Surrogate-model predictions

Crystal; Method; Work of separation (WoS) [J m-2]
bcc Li(110)/Td-TaIrTe4(001); ML-r2SCAN+rVV10; 1.17